Surrogate-model predictions

Within ML-estimated HSE06, an As–Y defect pair (As_N–Y_Ga) in gallium nitride (remark: shallow levels aren't counted) is found to have a transition level above valence band (+1/0) of 0.62 eV.
Within ML-estimated HSE06, a vacancy–Cu defect pair (V_O–Cu_i) in hafnium oxide (space group Pca21, No. 29) (remark: shallow levels aren't counted) is found to have a transition level above valence band (+1/-1) of 4.97 eV.
Within surrogate HSE06, an Ag–Ti defect pair (Ag_Al–Ti_Al) in alpha-alumina (remark: shallow levels aren't counted) is found to have a transition level above valence band (+2/+1) of 0.04 eV.
Within surrogate HSE06, Sc on Zr's site next to Si on Zr's site in HfZrO4 (space group Pc) (an ordered alloy) (remark: shallow levels aren't counted) is found to have a transition level above valence band (+1/0) of 0.72 eV.
I on O's site next to Zn on Zr's site in monoclinic ZrO2 (space group P21/c) was studied in surrogate HSE06 (remark: shallow levels aren't counted), where its transition level above valence band (+4/+3) equals 0.24 eV.
Ca on Al's site next to Sn on Al's site in wurtzite AlN (space group P63mc) was studied in estimated HSE06 (remark: shallow levels aren't counted), where its transition level above valence band (+2/+1) equals 0.11 eV.
A Mg–Mn defect pair (Mg_Zn–Mn_i) in zinc oxide was studied in ML-predicted HSE06 (remark: shallow levels aren't counted), where its transition level above valence band (+3/+2) equals 0.57 eV.
Within ML-estimated HSE06, a Ca–N defect pair (Ca_Si–N_O) in quartz (silica) (space group P3221, No. 154) (remark: shallow levels aren't counted) is found to have a transition level above valence band (-1/-2) of 4.86 eV.
A P–Ni defect pair (P_O–Ni_i) in beta-gallium oxide was studied in ML-estimated HSE06 (remark: shallow levels aren't counted), where its transition level above valence band (+3/+1) equals 1.84 eV.
Within ML-predicted HSE06, a C–In defect pair (C_La–In_Al) in rhombohedral lanthanum aluminate (remark: shallow levels aren't counted) is found to have a transition level above valence band (-3/-4) of 4.86 eV.
An In–Ta defect pair (In_Si–Ta_Zr) in zircon-type ZrSiO4 was studied in ML-HSE06 (remark: shallow levels aren't counted), where its transition level above valence band (+1/0) equals 0.4 eV.